Estimated by a model fitted to DFT

compound  functional  remark  ideal work of separation [J m⁻²]
cubic NbO(110) deposited on monoclinic SrBiO3(010)  ML-estimated r²SCAN+rVV10  this method failed a lab check: work of separation  3.6
rhombohedral LiCoO2(10-14) deposited on cubic perovskite KMgH3(100)  ML-estimated r²SCAN+rVV10  -  0.8
NaCl-type PaN(111) deposited on orthorhombic CaTi2O4(010)  ML-estimated r²SCAN+rVV10  -  3.2
P-62m Pd2Si(10-10) on Pm-3m NdZn(110)  ML-estimated r²SCAN+rVV10  -  2.9
Ir(001) coating on LaInO3(100)  ML-estimated r²SCAN+rVV10  this method failed a lab check: a work of adhesion's change between two substrates  2.4
orthorhombic PtSi(100) deposited on cubic ZrO2(111)  ML-estimated r²SCAN+rVV10  this method failed a lab check: work of separation  1.8
Fm-3m PtIn2(110) on Pnma TiSi(210)  ML-estimated r²SCAN+rVV10  -  2
rhombohedral RbTbS2(10-14) deposited on trigonal Te(10-10)  ML-estimated r²SCAN+rVV10  -  0.3
Pnma IrSi(011) on Fm-3m Li2S(111)  ML-estimated r²SCAN+rVV10  this method failed a lab check: work of separation  1
orthorhombic BaPd(010) deposited on distorted antiperovskite Ca3AsN(100)  ML-estimated r²SCAN+rVV10  this method failed a lab check: work of separation  0.7
face-centered cubic Rh(111) deposited on M-NdNbO4(010)  ML-estimated r²SCAN+rVV10  this method failed a lab check: work of separation  1.2
tetragonal MoSi2(001) deposited on B1 NdS(100)  ML-estimated r²SCAN+rVV10  -  1.7
orthorhombic TiGe2(010) deposited on tetragonal AgInSe2(110)  ML-estimated r²SCAN+rVV10  this method failed a lab check: work of separation  1
cubic Nb3Sn(100) deposited on cubic BaSe(100)  ML-estimated r²SCAN+rVV10  this method failed a lab check: work of separation  1
I4/mmm Sr2TiO4(001) on I-42d CuInS2(110)  ML-estimated r²SCAN+rVV10  -  0.9
B2 LiTl(100) deposited on hexagonal TiB2(10-12)  ML-estimated r²SCAN+rVV10  -  2.2
cubic PbTiO3(110) deposited on layered hexagonal MgMoN2(10-12)  ML-estimated r²SCAN+rVV10  -  1.6
Ir(001) coating on Sr-terminated SrHfO3(101)  ML-estimated r²SCAN+rVV10  this method failed a lab check: a work of adhesion's change between two substrates  1.4
cubic TbHg(111) deposited on hexagonal HfB2(11-20)  ML-estimated r²SCAN+rVV10  -  3.2
rhombohedral RbSmSe2(10-14) deposited on β-TeO3(0001)  ML-estimated r²SCAN+rVV10  -  2
Pm-3m MgPd(110) on P4mm BaTiO3(100)  ML-estimated r²SCAN+rVV10  this method failed a lab check: work of separation  1.4
cubic LaRu2(111) deposited on CsCl-type PrMg(110)  ML-estimated r²SCAN+rVV10  -  2.3
hexagonal TiSe(10-10) deposited on orthorhombic Pd7Se4(010)  ML-estimated r²SCAN+rVV10  -  1.6
body-centered cubic Ta(110) deposited on orthorhombic Rb2PtS2(001)  ML-estimated r²SCAN+rVV10  this method failed a lab check: work of separation  0.4